Machine-learning estimates for materials that may not exist

At the ML-r2SCAN meta-GGA level, a dilute Ru impurity in W [Pm-3n] shows a solution enthalpy referenced to the pure solute element of 0.1 eV.
According to ML-HSE06 + SOC, the GaSb–Hg0.5Zn0.5Se0.3125Te0.6875 heterointerface (substrate: InAs(001)) (remark: this method failed a lab check) has a conduction band offset Ec(Hg0.5Zn0.5Se0.3125Te0.6875) − Ec(GaSb) of -0.5 eV.
According to ML-r²SCAN+rVV10, I41/a SrZnF4(001) on P63/mmc Na3Sb(0001) (remark: this method failed a lab check) has an ideal work of separation of 0.6 J/m^2.
According to ML-r²SCAN+rVV10, melt-quenched amorphous SiSbSeS (atomic ratio Si:Sb:Se:S = 15:32:11:42) (remark: a learned potential made the glass) has a formation energy E_f of -0.3 eV per atom.